crystal & space group & theory & remark & result \\
\hline
huntite-type gadolinium gallium borate & - & ML-r2SCAN+U and HSE06 & - & high-frequency dielectric constant 3.22 \\
ZnTiV(PO$_{4}$)$_{3}$ & Cc & ML-r2SCAN+U & - & conduction-band effective mass 19.4 m₀ \\
YSc$_{5}$In$_{6}$ & Immm & ML-DFT-r2SCAN & - & bulk modulus K 69 GPa \\
CuAlSn$_{2}$As$_{4}$ & I$\bar{4}$2m & ML-DFT-r2SCAN & - & formation enthalpy -0.23 eV per atom \\
two-layer CaMgP$_{2}$Se$_{6}$ & - & ML-r2SCAN+rVV10 & this method failed a lab check & separation work 0.222 J/m² \\
C2221 Y3TaO7(010) on I4/mmm La2O2Te(102) & - & ML-r2SCAN+rVV10 with HSE06 band edges & - & valence band step from La$_{2}$O$_{2}$Te to Y$_{3}$TaO$_{7}$ -2.47 eV \\
YAl$_{2}$(BO$_{3}$)$_{2}$(OH)$_{3}$ & P3 & ML-r2SCAN+rVV10 & - & conduction-band effective mass 0.56 m₀ \\
monolayer MoSSe (S side down) on Pb(110) & - & ML-r2SCAN+rVV10 & - & unrelaxed work of separation W$_{sep}$ 0.48 J/m² \\